Machine-learning estimates, not calculations

ML-estimated HSE06 gives the B_Ge substitutional defect and the P_Ge substitutional defect on neighbouring sites in rutile GeO2 in P42/mnm an energy released by the reaction B_Ge(-1) + P_Ge(+1) → B_Ge–P_Ge(0) of 0.62 eV. ML-HSE06 predicts that a nearest-neighbor pair of In in place of one Zn atom and substitutional Ba on the Zn sublattice in sphalerite ZnSe has a binding energy when E_F lies at mid-gap of 0.02 eV. ML-predicted HSE06 gives the Sb_Si-K_i complex in diamond cubic Si a binding energy (attraction positive) for Sb_Si(+1) + K_i(+1) + 2 e⁻ → Sb_Si–K_i(0) of -0.12 eV. ML-estimated HSE06 gives Ga interstitial [+3] in orthorhombic YF3 a migration barrier of 1.59 eV. surrogate HSE06 predicts that the nearest-neighbour pair of substitutional Ga on the Si site and Fe at an interstitial site in zinc-blende SiGe in F-43m (an ordered alloy) has a binding energy with pair and constituents neutral of 0.92 eV. ML-predicted HSE06 predicts that the In_Hf-K_Hf pair in monoclinic HfO2 has a pair binding energy for a Fermi level at the host's own trapped hole's level of 0.44 eV. surrogate HSE06 predicts that I on O's site next to interstitial Li in alpha-quartz SiO2 in P3221 has a binding energy (positive if they attract) (I_O(0) + Li_i(+1) → I_O–Li_i(+1)) of 0.42 eV. surrogate r2SCAN gives the interstitial W atom [+6] in wurtzite GaN an activation energy for migration of 2.07 eV. estimated HSE06 predicts that the nearest-neighbour configuration of a single S atom replacing As and the La-on-Ga substitution in zinc-blende GaAs has a neutral-state association energy of 0.37 eV. ML-estimated HSE06 gives the V_C-Cr_i complex in 4H-SiC a binding energy (positive if they attract) (between neutral defects) of 3.79 eV. ML-HSE06 predicts that the Ge_C substitutional defect as a nearest neighbour of a single O interstitial in diamond (C) has a pair binding energy (Ge_C(0) + O_i(-2) → Ge_C–O_i(-2)) of 0.66 eV. estimated HSE06 gives the Na_B-Sn_B pair in cubic BN a binding energy for all-neutral constituents of 5.34 eV. estimated HSE06 predicts that a complex of B replacing a Zr atom and a H atom at an interstitial site in monoclinic ZrO2 in P21/c has a pair binding energy (B_Zr(+1) + H_i(+1) → B_Zr–H_i(+2)) of 0.86 eV. ML-estimated HSE06 predicts that P on O's site next to interstitial La in hexagonal La2O3 (remark: shallow levels aren't counted) has a +6/+4 level relative to the VBM of 1.9 eV. ML-predicted r2SCAN gives the +1 state of diffusing Ni interstitials in TiO2 (anatase) a migration barrier of 0.78 eV. ML-HSE predicts that a vanadium interstitial next to a Ni interstitial in germanium-I (remark: shallow levels aren't counted) has a (+/2+) CTL above the VBM of 0.14 eV. ML-HSE06 predicts that a single Cr interstitial immediately neighbouring the W-on-Mo substitution in bulk 2H-MoS2 (remark: shallow levels aren't counted) has a thermodynamic charge transition level (+1/0) from the valence band of 1.3 eV. ML-predicted r2SCAN predicts that interstitial tungsten diffusion in BeO in P63mc (wurtzite, charge 0) has a migration barrier of 1.82 eV. ML-HSE06 gives the nearest-neighbour configuration of the Ta-on-Sn substitution and a single Y atom replacing Sn in rutile SnO2 in P42/mnm a binding energy at E_F = the valence band's top of 0.13 eV. ML-HSE06 gives a C atom occupying an Al site paired with a Ca_Al substitution in wurtzite AlN (remark: shallow levels aren't counted) a transition level for -3/-4 relative to the VBM of 5.58 eV. ML-estimated HSE06 predicts that one Ta atom in place of a host Ga atom in the first coordination shell of a single Ga vacancy in monoclinic Ga2O3 has a binding energy (attraction positive) for Ta_Ga(+2) + v_Ga(-3) → Ta_Ga–v_Ga(-1) of 2.75 eV. surrogate HSE06 predicts that Ga on W's site next to interstitial Fe in bulk 2H-WSe2 has a complex binding energy, Ga_W(-1) + Fe_i(+1) → Ga_W–Fe_i(0) of 1.6 eV. ML-predicted HSE06 predicts that a complex of a Ta_Ca substitution and Zr at a Ca site in fluorite CaF2 has a binding energy (positive if they attract) (Ta_Ca(+1) + Zr_Ca(+2) → Ta_Ca–Zr_Ca(+3)) of -0.27 eV. ML-predicted HSE06 predicts that a nearest-neighbor pair of a Ti_Hf substitution and Cd in place of one Si atom in HfSiO4 in I41/amd has a neutral binding energy of 0.68 eV.